Q: What does ML-r²SCAN give for the iridium–chromium anti-site defect pair in CrIr3 (space group P63/mmc) (charge: 0)?
A: The energy cost of swapping two nearby atoms is 1.01 eV.